These calculated values have been blurred a little, so none is exact.

Within approximate HSE06 hybrid DFT, the interfacial segregation energy relative to bulk AlN for interfacial In occupying Al or Ga lattice sites in the AlN/GaN(0001) heterostructure (2.85×10¹⁴ per cm²) comes to about -0.1 eV.
When substitutional P on the Ge site at the GaAs/Ge(001) interface (0.78×10¹⁴ per cm²) is treated with approximate r2SCAN meta-GGA, the E(impurity at interface) − E(impurity in bulk Ge) is about -0.24 eV.
Here the E(impurity at interface) − E(impurity in bulk Si) for the Si0.5Ge0.5/Si(110) heterojunction with In on an interfacial Ge or Si site (1.19×10¹⁴ per cm²) (remark: the alloy is an ordered stand-in) is given by approximate HSE06 hybrid DFT as -0.2 eV.
For the InAs/GaSb(001) heterostructure with an interfacial Sb atom replaced by Bi (1.33×10¹⁴ per cm²), the interfacial segregation energy relative to bulk GaSb expected from approximate r2SCAN meta-GGA is 0.05 eV.
The interfacial segregation energy relative to bulk Si0.75Ge0.25 for the Si0.75Ge0.25/Si(001) heterojunction with Se on an interfacial Ge or Si site (1.69×10¹⁴ per cm²) (remark: the alloy is an ordered stand-in), according to approximate r2SCAN meta-GGA, is about 0.0 eV.
Estimated E(impurity at interface) − E(impurity in bulk Si) for substitutional Tl on the Si site at the GaP/Si(001) interface (1.69×10¹⁴ per cm²) (approximate r2SCAN meta-GGA): about -0.59 eV.
Turning to interfacial Be occupying Ga or In lattice sites in the In0.5Ga0.5As/InP(001) heterostructure (1.43×10¹⁴ per cm²), the approximate HSE06 hybrid DFT interfacial segregation energy relative to bulk InP amounts to about -0.30 eV.
For O in place of P at the interface of In0.5Al0.5P on In0.5Ga0.5P(001) (1.55×10¹⁴ per cm²), the interfacial segregation energy relative to bulk In0.5Ga0.5P at the approximate HSE06 hybrid DFT level of theory is -1.01 eV.
Modelling Mg in place of Al or Ga at the interface of Al0.5Ga0.5As on GaAs(001) (1.56×10¹⁴ per cm²) with approximate r2SCAN meta-GGA, one finds that the interfacial segregation energy relative to bulk Al0.5Ga0.5As is about 0.02 eV.
Applied to interfacial B occupying Al or Ga lattice sites in the Al0.25Ga0.75N/GaN(0001) heterostructure (2.85×10¹⁴ per cm²), approximate HSE06 hybrid DFT gives the interfacial segregation energy relative to bulk GaN as about 0.0 eV.
